# Learned estimates of DFT results for real and hypothetical materials

Task: estimate the ML-r2SCAN+rVV10 result for CaGa2As2(10-14) [R-3m] covered by RbF(100) [Fm-3m] (remark: this method failed a lab check).
Answer: interfacial work of separation 0.46 J/m^2

Q: What does ML-r2SCAN give for Ba3SrMg4F16 in C2221, No. 20?
A: The mh is 11.8 m0.

Task: estimate the ML-r2SCAN+U+rVV10 result for Hf2Ti2MnI15 in C2/c, No. 15 (at 300 kelvin).
Answer: kL (no isotope scattering) 0.50 W m⁻¹ K⁻¹

Q: What does ML-r2SCAN with HSE06's shift give for amorphous Sb23Ge10Se53Si14 (remark: a learned potential made the glass; this method failed a lab check)?
A: The predicted Tauc bandgap Eg is 1.33 eV.

Q: What does ML-r2SCAN+rVV10 give for SrS(100) [Fm-3m] covered by KF(100) [Fm-3m] (remark: this method failed a lab check)?
A: The interfacial work of separation is 0.39 J/m^2.

Q: What does ML-r2SCAN give for TiHf5N3 in Cmcm, No. 63?
A: The modulus of rigidity (G) is 120 GPa.

Q: What does ML-r2SCAN+rVV10 give for the 1L-antimonene/Cu3Au(111) interface?
A: The Wad (unrelaxed) is 1.13 J/m^2.

Q: What does ML-r2SCAN give for In2ZrS5 in Cmcm, No. 63?
A: The modulus of rigidity (G) is 20.6 GPa.